Predictions of a model fitted to DFT (not calculations):

We ran ML-r2SCAN+D3 on S-Ge-Si-Sb glass (15 at.% Ge, 11 at.% Si and 5 at.% Sb, balance S) (remark: a learned potential made the glass) and found that its estimated E_gap (excl. tail states) is 2.47 eV.